Surrogate-model predictions

A vanadium interstitial defect neighboring a Sc-for-Si substitution in 3C-SiC in F4̄3m was studied in surrogate HSE06 (remark: shallow levels aren't counted), where its charge-state transition level (+1/0) referenced to the VBM equals 1.74 eV.